Estimated by a model fitted to DFT

1. ZnO(10-10) (P6_3mc)/YVO4(110) (I4_1/amd): surrogate r2SCAN+rVV10 ideal work of separation (W_sep) 1 J/m^2
2. P63/mmc Ru(0001) on P21 Te2O5(100): surrogate r2SCAN+rVV10 (remark: this method failed a lab check: work of separation) ideal work of separation (W_sep) 2.5 J/m^2
3. R-3m PtCoO2(0001) on Fm-3m Al(100): surrogate r2SCAN+rVV10 ideal work of separation (W_sep) 6.5 J/m^2
4. Pnma GdScO3(100) on Fm-3m CaF2(110): surrogate r2SCAN+rVV10 ideal work of separation (W_sep) 1.3 J/m^2
5. TiSe2(0001) (P-3m1)/Pt3Si(110) (C2/m): surrogate r2SCAN+rVV10 ideal work of separation (W_sep) 1 J/m^2
6. Al(110) (Fm-3m)/IrAs3(110) (Im-3): surrogate r2SCAN+rVV10 (remark: this method failed a lab check: work of separation) ideal work of separation (W_sep) 2.4 J/m^2
7. InN(0001)A (P6_3mc)/SrIn2P2(0001) (P6_3/mmc): surrogate r2SCAN+rVV10 ideal work of separation (W_sep) 2.2 J/m^2
8. NbAu2(10-10) (P6/mmm)/Sb2Te2Se(0001) (R-3m): surrogate r2SCAN+rVV10 (remark: this method failed a lab check: work of separation) ideal work of separation (W_sep) 2 J/m^2
9. LaPb3(100) (Pm-3m)/TiN(100) (Fm-3m): surrogate r2SCAN+rVV10 ideal work of separation (W_sep) 1.2 J/m^2
10. Pb(001)–AlF3(11−20) interface: surrogate r2SCAN+rVV10 (remark: this method failed a lab check: a work of adhesion's change between two substrates) separation work 0.3 J/m^2
11. ScRh3(100) (Pm-3m)/AlB2(10-12) (P6/mmm): surrogate r2SCAN+rVV10 ideal work of separation (W_sep) 5.1 J/m^2
12. Pt(111) (Fm-3m)/ZnSnF6(01-12) (R-3): surrogate r2SCAN+rVV10 (remark: this method failed a lab check: work of separation) ideal work of separation (W_sep) 0.5 J/m^2
13. Al(111)–ZnAl2O4(001) interface: surrogate r2SCAN+rVV10 (remark: this method failed a lab check: a work of adhesion's change between two substrates) separation work 1 J/m^2
14. Ce(111)–ThO2(110) interface: surrogate r2SCAN+rVV10 (remark: this method failed a lab check: a work of adhesion's change between two substrates) separation work 1.8 J/m^2
15. ZrRh3(111) (Pm-3m)/LiO(0001) (P6_3/mmc): surrogate r2SCAN+rVV10 (remark: this method failed a lab check: work of separation) ideal work of separation (W_sep) 3.9 J/m^2
16. MgB2(10-10) (P6/mmm)/RuB2(100) (Pmmn): surrogate r2SCAN+rVV10 ideal work of separation (W_sep) 3.7 J/m^2